Estimated by a model fitted to DFT

estimated HSE06 gives a Sc_Al substitution beside In replacing an Al atom in corundum (Al2O3) a complex binding energy with E_F at the conduction band's bottom of 0.48 eV. surrogate HSE06 predicts that a H interstitial beside Sc replacing a Si atom in 4H-SiC has a binding energy (positive if they attract) (Sc_Si(-1) + H_i(+1) → Sc_Si–H_i(0)) of 1.69 eV. ML-predicted HSE06 gives the nearest-neighbour pair of Fe substituting for Ga and Sn on the Ga sublattice in zinc-blende GaAs in F-43m a complex binding energy, Fe_Ga(-1) + Sn_Ga(+1) → Fe_Ga–Sn_Ga(0) of 0.32 eV. ML-HSE06 gives Ag on In's site next to a vacancy of O in InGaZnO4 in P2/m (an ordered alloy) a binding energy when E_F lies at the valence band's top of 0.23 eV. estimated HSE06 gives a complex of an arsenic atom occupying a silicon site and a Pd_Si substitution in silicon a complex binding energy for total charge 0 of 0.77 eV. ML-predicted HSE06 predicts that Be on Hf's site next to Ti on Hf's site in HfO2 in Pca21 has a complex binding energy for total charge -2 of 0.33 eV. ML-HSE06 predicts that one K atom in an interstitial position paired with a single Y atom replacing Si at nearest-neighbour distance in beta-Si3N4 in P63/m has a binding energy of the complex formed via Y_Si(0) + K_i(+1) → Y_Si–K_i(+1) of 0.53 eV. estimated HSE06 predicts that Sn at a site normally held by Zr next to a single F atom replacing O in monoclinic ZrO2 in P21/c has a fixed-charge binding energy (q = -1) of 0.71 eV. ML-estimated HSE06 gives a vacancy on the N sublattice in the first coordination shell of the Mn_Al substitutional defect in wurtzite AlN in P63mc a fixed-charge binding energy (q = -1) of 1.42 eV. estimated HSE06 gives an extra Li atom between lattice sites in the first coordination shell of Mo at a site normally held by Ga in hexagonal GaN a stabilization energy of the pair in Mo_Ga(+2) + Li_i(+1) → Mo_Ga–Li_i(+3) of -0.83 eV. estimated HSE06 gives As in place of one Si atom paired with a B_Si substitution in alpha-quartz SiO2 in P3221 a charge-conserving binding energy for As_Si(+1) + B_Si(-1) → As_Si–B_Si(0) of 1.44 eV.